A fitted model's guesses

Ba₂Ti₃BeNi₃P₈ (Amm2, #38) / ML-HSE06 / predicted band gap: 0.00 eV
Ca2Ti3O8 (C2/m) / ML-HSE06 / optical permittivity ε_opt: 4.13
Li₂CdCl₄ (Imma, #74), V_Cl migration, ion charge: -1, path: the easiest / ML-HSE06 on a learned potential's paths / barrier height for migration: 0.44 eV
CdZnSi₂P₄ (I4̄, #82), Co-on-Cd substitution, in the growth regime where the defect forms most readily / ML-r²SCAN with HSE06 band edges (remark: further charges may be stable) / midgap formation energy: 1.14 eV
W₀.₇₁Sr₀.₂₉Ox glass / ML-r2SCAN (remark: a learned potential made the glass) / static dielectric constant ε_0: 10.0
LaMgTiN3 (Cc), Si on N's site / ML-HSE06 (remark: further charges may be stable) / E(+/0) - E_VBM: 1.27 eV
NaF(100) [Fm3̄m]/Ga₂O₃(100) [C2/m] heterostructure / ML-r²SCAN+rVV10 with HSE06 band edges / valence band step from the substrate to the film: -1.95 eV
La₃Y₂Bi₃ (P6₃/mcm, #193) / ML-r²SCAN+rVV10 / modulus of elasticity in shear: 30.7 GPa